Calculated results with some random noise added

When a Mg–Nb defect pair (Mg_Ti–Nb_Ti) in rutile (titanium dioxide) is calculated with approximate HSE06 (remark: sensitive to the host's soft mode; the host may rearrange around Mg_Ti–Nb_Ti(+1)), the E_bind (positive if bound) for Mg_Ti^{0} + Nb_Ti^{+} → (Mg_Ti–Nb_Ti)^{+} is 0.15 eV.

When an Ag–Ga defect pair (Ag_Zn–Ga_Zn) in zinc oxide is calculated with approximate HSE06, the E_bind (positive if bound) for p-type limit, EF = Ev is -0.05 eV.

We ran approximate HSE06 on substitutional Pt in silicon and found that its (+/0) defect level below the bottom of the conduction band is 0.85 eV.

We ran approximate HSE06 on a Li–vacancy defect pair (Li_Zn–V_Ga) in monoclinic IGZO (P2/m, #10) (long-range-ordered alloy) (remark: Li_Zn–v_Ga(-3) can rearrange into a lower defect; Li_Zn–v_Ga can rearrange into a lower defect; v_Ga(-2) can rearrange into a lower defect; v_Ga can rearrange into a lower defect) and found that its E_bind (positive if bound) for Li_Zn^{-} + V_Ga^{2-} → (Li_Zn–V_Ga)^{3-} is -0.09 eV.

We ran approximate r2SCAN on interstitial Fe diffusion in gallium nitride (1+ charge state, unpaired electrons: 3) and found that its 2D migration barrier in the (0 0 1) plane is 0.89 eV.

We ran approximate HSE06 on a Be–C defect pair (Be_Ga–C_O) in beta-gallium oxide (C2/m, #12) and found that its E_bind (positive if bound) for Be_Ga^{-} + C_O^{-} → (Be_Ga–C_O)^{2-} is -1.11 eV.

We ran approximate HSE06 on a C–O defect pair (C_Si–O_N) in beta-silicon nitride (remark: some electrons of C_Si–O_N(-3) may be the host's own; the host may rearrange around O_N(-1)) and found that its E_bind (positive if bound) for C_Si^{2-} + O_N^{-} → (C_Si–O_N)^{3-} is 1.29 eV.

When a P–P defect pair (P_Te–P_Te) in zinc telluride is calculated with approximate HSE06, the E_bind (positive if bound) for P_Te^{-} + P_Te^{-} + 2 h⁺ → (P_Te–P_Te)^{0} is 0.28 eV.

When a Be–vacancy defect pair (Be_B–V_N) in hexagonal boron nitride is calculated with approximate HSE06, the E_bind (positive if bound) for neutral pair from neutral constituents is 6.08 eV.

When Mg on In's site next to Ti on In's site in bixbyite In2O3 (Ia-3) is calculated with approximate HSE06 (remark: the host may rearrange around Mg_In–Ti_In(+2); the host may rearrange around Mg_In(+1)), the E_bind (positive if bound) for Fermi level at the host's own trapped hole's level is 0.16 eV.

We ran approximate r2SCAN on W migration by the interstitial mechanism in LaAlO3 (R-3c) (rhombohedral, charge +2, unpaired electrons: 2) (remark: If the spin changes on the way, to 0 unpaired electrons, the barrier in r2SCAN could be as low as 1.05 eV, or lower if opposite spins part; If the spin changes on the way, to 0 unpaired electrons, the barrier in HSE06 could be as low as 1.02 eV, or lower if opposite spins part) and found that its migration barrier along [1 2 -1] is 1.01 eV.

We ran approximate r2SCAN on interstitial Ge diffusion in cubic yttrium oxide (Ia-3, #206) (bixbyite, neutral charge state) and found that its 3D migration energy barrier Em is 1.04 eV.

When a Hf–Sr defect pair (Hf_La–Sr_La) in hexagonal lanthanum oxide (P-3m1, #164) is calculated with approximate HSE06, the E_bind (positive if bound) for Hf_La^{+} + Sr_La^{-} → (Hf_La–Sr_La)^{0} is 0.02 eV.

When an O–Y defect pair (O_F–Y_Ca) in cubic calcium fluoride is calculated with approximate HSE06 (remark: the host may rearrange around O_F–Y_Ca(-2); the host may rearrange around Y_Ca(-1)), the E_bind (positive if bound) for n-type limit, EF = Ec is -0.15 eV.

When a vacancy–H defect pair (V_Al–H_i) in aluminum nitride is calculated with approximate HSE06, the (+/0) defect level above the top of the valence band is 0.8 eV.

When interstitial Pd diffusion in cubic zinc sulfide (F-43m, #216) (zinc-blende, neutral charge state) is calculated with approximate r2SCAN, the 3D migration energy barrier Em is 1.11 eV.

When Hf on Al's site next to a vacancy of O in α-Al2O3 (R-3c) is calculated with approximate HSE06, the (-/2-) defect level above the top of the valence band is 7.62 eV.

When N on O's site next to a vacancy of O in HfO2 (Pca21) is calculated with approximate HSE06 (remark: N_O–v_O(+6) may not be converged; a level of N_O–v_O may be missing), the E_bind (positive if bound) for N_O^{4+} + V_O^{2+} → (N_O–V_O)^{6+} is -0.48 eV.

We ran approximate r2SCAN on interstitial Zn diffusion in tetragonal zirconium silicate (I4_1/amd, #141) (zircon-type, 2+ charge state) and found that its migration barrier along [0 0 1] is 0.33 eV.

We ran approximate HSE06 on a Ti–H defect pair (Ti_Mo–H_i) in molybdenite (molybdenum disulfide) (P6_3/mmc, #194) and found that its E_bind (positive if bound) for neutral pair from neutral constituents is 1.5 eV.

We ran approximate HSE06 on a Sc–Y defect pair (Sc_Hf–Y_Hf) in monoclinic ordered Hf0.5Zr0.5O2 (Pc, #7) (long-range-ordered alloy) (remark: the host may rearrange around Sc_Hf–Y_Hf(+2); the host may rearrange around Sc_Hf–Y_Hf(+1)) and found that its (2+/+) defect level above the top of the valence band is 0.93 eV.

When S on C's site next to interstitial H in 4H-SiC (P63mc) is calculated with approximate HSE06, the E_bind (positive if bound) for EF = Ev + Eg/2 is 1.33 eV.

When a Cl–H defect pair (Cl_O–H_i) in cuprite (cuprous oxide) is calculated with approximate HSE06, the (2+/+) defect level below the bottom of the conduction band is 1.99 eV.

We ran approximate HSE06 on B on Si's site next to a vacancy of O in alpha-quartz SiO2 (P3221) and found that its (0/-) defect level below the bottom of the conduction band is 2.18 eV.